K₆La₁₂As₂O₂₅ (Cm, No. 8), (111̄) slab | an ML model of the study of adsorption in HSE06 (starting from r²SCAN's structures) | CO adsorption energy (HSE06) -0.80 eV
TiNb₄S₈ (P6₃/mmc, No. 194), (202̄1) slab | ML-RPBE | oxygen adsorption energy calculated with the RPBE functional -1.24 eV
Sc₆Hf₂Ti (Pmm2, No. 25), (010) slab | ML-RPBE | hydrogen adsorption energy calculated with the RPBE functional -0.96 eV
Ga₃SiTe₄ (Pmn2₁, No. 31), (210) slab | ML-r²SCAN | r²SCAN adsorption energy of H -0.28 eV
CuSnO3 (R-3), (0001) surface | an ML model of the study of adsorption in HSE06 (starting from r²SCAN's structures) | DFT-HSE06 adsorption energy of atomic oxygen 4.15 eV
Y2IrGa (P21/m), (001) surface | an ML model of the study of adsorption in HSE06 (starting from r²SCAN's structures) | DFT-HSE06 adsorption energy of atomic hydrogen -0.72 eV
ZnCuIr₄Pt₄ (P4mm, No. 99), (110) slab | ML-RPBE | nitrogen adsorption energy calculated with the RPBE functional -0.31 eV
HfFe₄Ge₂ (Pnnm, No. 58), (001) slab | ML-RPBE | hydrogen adsorption energy calculated with the RPBE functional -0.66 eV
Pb₃Cr₂MoO₉ (P6₃/mmc, No. 194), (112̄0) slab | an ML model of the study of adsorption in HSE06 (starting from r²SCAN's structures) | DFT-HSE06 adsorption energy of atomic fluorine -0.72 eV
Pd₈InGe₂ (Immm, No. 71), (110) slab | ML-RPBE | oxygen adsorption energy calculated with the RPBE functional 1.40 eV
FeGa₇ (Fm3̄m, No. 225), (111) slab | ML-RPBE | NH₃ adsorption energy using the revised PBE functional of Hammer, Hansen and Nørskov -0.34 eV
Ni₃Pt₆ZnSn₂Sb₆ (P6̄2m, No. 189), (112̄0) slab | ML-RPBE | hydrogen adsorption energy calculated with the RPBE functional -0.27 eV
Fe₅GaGe₂ (R3̄m, No. 166), (101̄4) slab | ML-RPBE | OH adsorption energy using the revised PBE functional of Hammer, Hansen and Nørskov -0.34 eV
ScAs (P6₃/mmc, No. 194), (101̄0) slab | ML-r²SCAN | r²SCAN adsorption energy of O -0.64 eV
Zr₄Al₃Si (Imm2, No. 44), (001) slab | an ML model of the study of adsorption in HSE06+D4 (starting from r²SCAN's structures) | O adsorption energy (HSE06+D4) -2.17 eV
W₃Au (Fm3̄m, No. 225), (110) slab | ML-RPBE | nitrogen adsorption energy calculated with the RPBE functional -1.65 eV
Sc₃AlC₃ (Pmma, No. 51), (001) slab | ML-r²SCAN | r²SCAN adsorption energy of N -1.90 eV
CTi₂O (Cmmm, No. 65), (021) slab | ML-RPBE | hydrogen adsorption energy calculated with the RPBE functional -0.08 eV
Gd2Ni2Al (Immm), (001) surface | ML-BEEF-vdW, on RPBE's structures | OH adsorption energy (BEEF-vdW) -1.90 eV
Tl₃Ti₁₅Se₁₉ (P2₁/m, No. 11), (001) slab | ML-RPBE | oxygen adsorption energy calculated with the RPBE functional 0.10 eV
La₂Zr₂O₇ (Fd3̄m, No. 227), (111) slab | an ML model of the study of adsorption in HSE06 (starting from r²SCAN's structures) | DFT-HSE06 adsorption energy of atomic fluorine -0.32 eV
Sr₂Mn(BO₃)₂ (C2/m, No. 12), (001) slab | an ML model of the study of adsorption in HSE06+D4 (starting from r²SCAN's structures) | HSE06-D4 adsorption energy of NH₃ -0.80 eV
NbSe₃ (P2₁/m, No. 11), (101̄) slab | ML-r²SCAN | r²SCAN adsorption energy of H 0.52 eV
Bi₂AmO₄Br (P4/mmm, No. 123), (110) slab | an ML model of the study of adsorption in HSE06 (starting from r²SCAN's structures) | DFT-HSE06 adsorption energy of atomic hydrogen -0.20 eV
CuBe4 (P21/m), (001) surface | ML-RPBE | oxygen adsorption energy calculated with the RPBE functional -1.75 eV
Sc₄Sb₃Se (Pmm2, No. 25), (100) slab | ML-r²SCAN | r²SCAN adsorption energy of H 0.32 eV
NiCu (R-3m), (0001) surface | ML-r²SCAN | r2SCAN-calculated adsorption energy E_ads for COOH -1.23 eV
Pd₂La₃ (P3̄m1, No. 164), (112̄2) slab | ML-RPBE | HCOO adsorption energy using the revised PBE functional of Hammer, Hansen and Nørskov -3.34 eV
LaVO₄ (I4₁/amd, No. 141), (116) slab | an ML model of the study of adsorption in HSE06+D4 (starting from r²SCAN's structures) | H adsorption energy (HSE06+D4) -0.05 eV
HfB (I4₁/amd, No. 141), (112) slab | an ML model of the study of adsorption in HSE06+D4 (starting from r²SCAN's structures) | H adsorption energy (HSE06+D4) -1.21 eV
Pd₂SbTe₂ (C2/m, No. 12), (022̄1) slab | ML-BEEF-vdW, on RPBE's structures | H adsorption energy (BEEF-vdW) 0.34 eV
Mn₄B₃ (C2/c, No. 15), (111̄) slab | an ML model of the study of adsorption in HSE06 (starting from r²SCAN's structures) | DFT-HSE06 adsorption energy of atomic hydrogen -0.74 eV